Estimated by a model fitted to DFT

| Crystal | Theory | Remark | Work of separation [J m-2] |
|---|---|---|---|
| cubic InP(110) deposited on rhombohedral NaLuS2(10-14) | ML-r2SCAN+rVV10 | - | 0.6 |
| Pm-3m YbHg(110) on Fm-3m Cs2PtCl6(110) | ML-r2SCAN+rVV10 | this method failed a lab check: work of separation | 1.58 |
| cubic ZrC(100) deposited on cubic Mo3Ge(100) | ML-r2SCAN+rVV10 | - | 2.72 |
| fcc Cu(100) deposited on cubic CuI(110) | ML-r2SCAN+rVV10 | this method failed a lab check: work of separation | 1.13 |
| cubic YIr2(110) deposited on fluorite-type PtIn2(110) | ML-r2SCAN+rVV10 | - | 2.98 |
| Al(001)/Ca-terminated orthorhombic perovskite-structured CaZrO3(010) | ML-r2SCAN+rVV10 | this method failed a lab check: a work of adhesion's change between two substrates | 1.23 |
| cubic ZnS(110) deposited on orthorhombic KAuO2(001) | ML-r2SCAN+rVV10 | - | 0.24 |
| cubic PtSn2(111) deposited on tetragonal InGaP2(001) [zincblende (100)] | ML-r2SCAN+rVV10 | this method failed a lab check: work of separation | 1.1 |